ML estimates for real and hypothetical materials:

We ran ML-DFT (r2SCAN) on F12Ge3Rb2Sc (No. 166) and found that its Fermi velocity vF (rms) is 3.01 ×10⁵ m/s.
We ran ML-DFT (r2SCAN) on AsIn3OS (No. 11) and found that its Fermi velocity vF (rms) is 4.41 ×10⁵ m/s.